Values estimated by a neural network for possibly hypothetical materials (not first-principles results):

Se0.65S0.35 glass by ML-r2SCAN+rVV10 (remark: a learned potential made the glass) → Young's modulus E 10.7 GPa
Nb0.62Ti0.21W0.11Si0.06O2.42 glass by ML-r2SCAN+rVV10 (remark: a learned potential made the glass) → Young's modulus E 65 GPa
Mg0.52Hf0.24Al0.24O1.36 glass by ML-r2SCAN+rVV10 (remark: a learned potential made the glass) → Young's modulus E 138 GPa
amorphous S54Sb26Te20 by ML-r2SCAN+rVV10 (remark: a learned potential made the glass) → Young's modulus E 19.7 GPa